Machine-learning estimates, not calculations

{"compound": "AlAs", "space_group": "F-43m", "system": "Zr migration by the interstitial mechanism, zinc-blende, charge +1", "method": "estimated DFT-r2SCAN", "migration barrier [eV]": 2.19}
{"compound": "alpha-quartz GeO2", "system": "Mg–Ga defect pair (Mg_{Ge}–Ga_{Ge})", "method": "surrogate DFT-HSE06", "binding energy of the complex (Ga_{Ge}′ + Mg_{Ge}′′ -> (Ga_{Ge}-Mg_{Ge})′′′, > 0 is attractive) [eV]": -1.59}